Estimated by a model fitted to DFT

- orthorhombic CaTiO3(100)/orthorhombic LaGaO3(100): ML-predicted r2SCAN+rVV10 work of separation 2.83 J/m²
- Pn-3m Ag2O(110) on R-3c AlF3(10-14): ML-predicted r2SCAN+rVV10 work of separation 0.81 J/m²
- Ga(010)/Ta2C(01−11) stack: ML-predicted r2SCAN+rVV10 (remark: this method has passed no lab check, and failed one on pairs that react) work of separation 2.7 J/m²
- CsCl-type SmRh(111)/orthorhombic PbO(100): ML-predicted r2SCAN+rVV10 (remark: this method failed a lab check: work of separation) work of separation 1.21 J/m²
- fcc Ni(110)/cubic V3Si(100): ML-predicted r2SCAN+rVV10 work of separation 4.98 J/m²
- P-3m1 Co2AlSi2(0001) on Pm-3m ThRh3(111): ML-predicted r2SCAN+rVV10 work of separation 3.73 J/m²
- I-42d CdSiAs2(110) on Fm-3m CdF2(111): ML-predicted r2SCAN+rVV10 work of separation 0.58 J/m²
- tetragonal TiAl(101)/zircon-type HfSiO4(110): ML-predicted r2SCAN+rVV10 (remark: this method failed a lab check: work of separation) work of separation 1.31 J/m²